Surrogate-model predictions

Fm-3m NdTe(100) on I-42m Cu2CdGeTe4(110); estimated r²SCAN+rVV10 (remark: this method failed a lab check: work of separation); work of separation: 0.8 J/m²